# A fitted model's guesses for possibly hypothetical materials (not simulated directly)

ML-r²SCAN predicts that NaSbO3 (Fd-3m) (at 300 K) has an isotopically pure lattice thermal conductivity of 5.1 W/(m K).
ML-r²SCAN predicts that triclinic Li$_{4}$V$_{3}$Cu$_{5}$Se$_{12}$ (P-1) (at 300 K) has an isotopically pure lattice thermal conductivity of 1.47 W/(m K).
ML-r²SCAN predicts that rhombohedral NiIn$_{2}$HfO$_{6}$ (R3) (at 300 K) has an isotopically pure lattice thermal conductivity of 9.2 W/(m K).
ML-r2SCAN+rVV10 gives trigonal BiSiTe$_{3}$ (P-31m) (at 300 K) an isotopically pure lattice thermal conductivity of 2.32 W/(m K).
ML-r²SCAN predicts that tetragonal Zn$_{4}$SeS$_{3}$ (I-42m) (temperature: 300) has a mean lattice thermal conductivity with one isotope of each element at 300 K by the Boltzmann equation in r2SCAN of 22.4 W/(m K).
ML-r2SCAN+rVV10 gives YCuSnTe2Se (Cmcm) (temperature: 300) a mean lattice thermal conductivity with one isotope of each element at 300 K by the Boltzmann equation in r2SCAN of 0.90 W/(m K).
ML-r²SCAN gives tetragonal LiCuMgSiS$_{4}$ (I-4) a mean lattice thermal conductivity with one isotope of each element at 300 K by the Boltzmann equation in r2SCAN of 6.3 W/(m K).
ML-r2SCAN+rVV10 predicts that monoclinic Sr$_{3}$Se$_{2}$S (Cc) has a mean lattice thermal conductivity with one isotope of each element at 300 K by the Boltzmann equation in r2SCAN of 2.56 W/(m K).
ML-r2SCAN+rVV10 gives AgBaCuGeSe₄ (I4̄) (temperature: 300) a mean lattice thermal conductivity with one isotope of each element at 300 K by the Boltzmann equation in r2SCAN of 0.69 W/(m K).
ML-r²SCAN gives GaCTaO6 (P42nm) (temperature: 300) a mean lattice thermal conductivity with one isotope of each element at 300 K by the Boltzmann equation in r2SCAN of 6.9 W/(m K).
ML-r²SCAN gives Ce2ThTa6O21 (P-1) (temperature: 300) a mean lattice thermal conductivity with one isotope of each element at 300 K by the Boltzmann equation in r2SCAN of 2.90 W/(m K).
ML-r²SCAN gives tetragonal BaSnSb$_{2}$S$_{6}$ (I4mm) a mean lattice thermal conductivity with one isotope of each element at 300 K by the Boltzmann equation in r2SCAN of 0.64 W/(m K).
ML-r²SCAN gives hexagonal Zn$_{4}$B$_{6}$O$_{12}$S (P6$_{3}$mc) a mean lattice thermal conductivity with one isotope of each element at 300 K by the Boltzmann equation in r2SCAN of 14.2 W/(m K).
ML-r²SCAN predicts that Sr2SiO4 (P21/m) (at 300 K) has an isotopically pure lattice thermal conductivity of 2.30 W/(m K).
ML-r2SCAN+rVV10 predicts that tetragonal CuAl$_{2}$PSe$_{2}$ (I-4m2) has a mean lattice thermal conductivity with one isotope of each element at 300 K by the Boltzmann equation in r2SCAN of 9.0 W/(m K).
ML-r2SCAN+U gives NaFe2F6 (P-1) (at 300 K) an isotopically pure lattice thermal conductivity of 2.31 W/(m K).
ML-r²SCAN predicts that Ba3SrGe2 (C2) (temperature: 300) has a mean lattice thermal conductivity with one isotope of each element at 300 K by the Boltzmann equation in r2SCAN of 0.58 W/(m K).
ML-r²SCAN gives tetragonal Bi$_{2}$P$_{3}$N$_{7}$ (P-42$_{1}$m) (at 300 K) an isotopically pure lattice thermal conductivity of 3.09 W/(m K).
ML-r2SCAN+rVV10 predicts that orthorhombic KY$_{3}$Ta$_{10}$N$_{20}$ (Fmmm) (at 300 K) has an isotopically pure lattice thermal conductivity of 6.0 W/(m K).
ML-r2SCAN+rVV10 gives monoclinic Ba$_{2}$HfSe$_{4}$ (P2$_{1}$/m) (temperature: 300) a mean lattice thermal conductivity with one isotope of each element at 300 K by the Boltzmann equation in r2SCAN of 0.68 W/(m K).
ML-r2SCAN+rVV10 gives monoclinic CsMgScSe$_{3}$ (P2$_{1}$/m) (at 300 K) an isotopically pure lattice thermal conductivity of 1.54 W/(m K).
ML-r²SCAN gives Cd2Ge2N3P (C2) (at 300 K) an isotopically pure lattice thermal conductivity of 18.4 W/(m K).
ML-r²SCAN predicts that trigonal Ra$_{5}$Pt$_{2}$O$_{9}$ (P321) (at 300 K) has an isotopically pure lattice thermal conductivity of 1.45 W/(m K).
ML-r²SCAN gives triclinic Cd$_{2}$ZnSiS$_{4}$ (P-1) a mean lattice thermal conductivity with one isotope of each element at 300 K by the Boltzmann equation in r2SCAN of 2.15 W/(m K).
ML-r2SCAN+U predicts that monoclinic As(HfO$_{3}$)$_{2}$ (P2$_{1}$/c) (at 300 K) has an isotopically pure lattice thermal conductivity of 4.1 W/(m K).
ML-r²SCAN predicts that triclinic PmWO$_{4}$Br (P-1) (at 300 K) has an isotopically pure lattice thermal conductivity of 1.16 W/(m K).
ML-r²SCAN gives Sc3BiTe3S3 (Pna21) (temperature: 300) a mean lattice thermal conductivity with one isotope of each element at 300 K by the Boltzmann equation in r2SCAN of 1.44 W/(m K).
ML-r²SCAN gives orthorhombic MgAlF$_{5}$·2H$_{2}$O (Imma) (at 300 K) an isotopically pure lattice thermal conductivity of 4.4 W/(m K).
ML-r2SCAN+D4 gives LiTa4Cu9Se2S12 (R-3) a mean lattice thermal conductivity with one isotope of each element at 300 K by the Boltzmann equation in r2SCAN of 1.50 W/(m K).
ML-r2SCAN+rVV10 predicts that orthorhombic Rb$_{2}$WS$_{4}$ (Pnma) (at 300 K) has an isotopically pure lattice thermal conductivity of 0.45 W/(m K).
ML-r2SCAN+rVV10 predicts that IrAsSe (Pmn21) (temperature: 300) has a mean lattice thermal conductivity with one isotope of each element at 300 K by the Boltzmann equation in r2SCAN of 34 W/(m K).
ML-r2SCAN+rVV10 predicts that Sc3Hf4Ir4Pt3Sb7 (R3m) has a mean lattice thermal conductivity with one isotope of each element at 300 K by the Boltzmann equation in r2SCAN of 8.2 W/(m K).